Machine-learning estimates, not calculations

Compound & Case & Method & E_bind (Lu(Hf)^- + Nb(Hf)^+ -> (Lu(Hf)-Nb(Hf))^0, positive if bound) [eV] \\
\hline
ferroelectric orthorhombic HfO2 & pair made of a Lu substitutional on Hf and a Nb substitutional on Hf & surrogate DFT-HSE06 & 0.27 \\